A fitted model's guesses for materials that may not exist (not simulated directly)

| Compound | Theory | Remark | ΦBn [eV] |
|---|---|---|---|
| monolayer Sb2Te3 on Os(0001) | ML-r²SCAN+rVV10 with HSE06 band edges | this method failed a lab check | -0.2 |
| monolayer MoSSe (Se side down) on PdTe2 | ML-r²SCAN+rVV10 with HSE06 band edges | this method failed a lab check | 1.1 |